README: all listed values are machine-learned estimates of what the stated method would give and should not be cited as calculations or measurements. Some random noise has been added.

Applied to a defect pair in CaF2 with one Al atom in an interstitial position next to one Sr atom in place of a host Ca atom, ML-estimated HSE06 gives the binding energy (neutral pair relative to its separate neutral parts, positive if bound) as 1.1 eV.
In this work, the best-site segregation energy for an interface between NbAu2 and Si(111) containing the P-on-Si substitution (remark: an idealized interface) at the ML-estimated r2SCAN level is -1.06 eV.
If ML-estimated HSE06 is used for the Sr_Si substitutional defect paired with a substitutional Mg atom at nearest-neighbour distance in Si (Fd-3m), the resulting binding energy (drop in energy from two distant neutral defects to one neutral pair) is 2.31 eV.
ML-estimated HSE06 predicts the interstitial binding energy (relative to the existing neutral cluster and a distant neutral interstitial, positive if bound) for an interstitial Li atom held at a dopant-vacancy complex of composition B3V in germanium to be 2.33 eV.
The ML-estimated HSE06 value of the pair binding strength (energy by which the neutral pair lies below its separate neutral constituents) for a single Co interstitial next to Ni at an interstitial site in SiGe (F-43m) is 0.9 eV.
If ML-estimated r2SCAN is used for the YGe (CrB type)/Si(110) interface with a single Zn interstitial (remark: an idealized interface), the resulting segregation energy (best interface site versus semiconductor bulk, negative values favour pile-up) is -2.2 eV.
The ML-estimated r2SCAN functional places the work of separation for the Os(0001)-on-PdCoO2(01-12) (delafossite structure) interface carrying 2.9e14 atoms/cm² of Cl (remark: not checked against measurements) at 0.33 J/m2.
The predicted interfacial dopant segregation energy for one F atom in an interstitial position located at the Si(001)/amorphous AlO1.29N0.14 boundary (remark: an idealized interface; a learned potential made the glass), using ML-estimated r2SCAN, is about -1.6 eV.
Within the ML-estimated r2SCAN approximation, the interfacial work of separation for the Sn(100)/B-ended aluminium diboride-type HfB2(0001) stack with F at an areal density of 4.9 nm^-2 between the layers (remark: not checked against measurements) takes the value 0.7 J/m2.
Our ML-estimated HSE06 estimate of the pair binding energy (energy of the isolated neutral defects minus that of the neutral pair) for substitutional Zn on the Ge site next to substitutional C on the Ge site in germanium is 0.53 eV.
Result for the TiAl(101)/polar orthorhombic hafnia-type ZrO2(210) interface after the addition of S at 9.5 atoms per nm² (remark: this method failed a lab check: a work of adhesion's change between two substrates), ML-estimated r2SCAN+rVV10 level, work of separation (relaxed, with the impurity staying on whichever surface gives the lower energy): 0.7 J/m2.
What does ML-estimated HSE06 give for the complex binding energy (sum of the two neutral formation energies minus that of the neutral pair) of a complex of an empty S lattice site and substitutional In on the Zn site at nearest-neighbour separation in zinc-blende ZnS? about 2.2 eV.
For a complex of one Nb atom in an interstitial position and an interstitial Zn atom at nearest-neighbour separation in θ-Al2O3, ML-estimated HSE06 gives the binding energy (cost of moving the two defects far apart, all species neutral) as 0.0 eV.
This section concerns the amorphous Al0.9Mg0.1O1.45/SiGe(001) heterointerface hosting the Mo interstitial (remark: an idealized interface; a learned potential made the glass), whose segregation energy (dopant energy at the best interface site minus that inside the semiconductor) in ML-estimated r2SCAN is about -0.5 eV.
Note that the ML-estimated HSE06 pair dissociation energy (energy needed to split the neutral pair into isolated neutral defects) for an extra C atom between lattice sites immediately neighbouring Te on the Si sublattice in Si (Fd-3m) is 0.9 eV.
According to ML-estimated r2SCAN, the bulk-to-interface transfer energy (dopant energy at the best interface site minus that in the semiconductor) for ScNiGa2 on Si(001) with Zn on the Si sublattice at the interface (remark: an idealized interface) equals -1.9 eV.
